Rough figures, taken from calculations and perturbed at random

Compound	Symmetry	System	Theory	Binding energy (positive if they attract) (Al_Hf(-1) + N_O(0) → Al_Hf–N_O(-1)) [eV]
HfO2	Pca21	Al on Hf's site next to N on O's site	approximate HSE06	0.3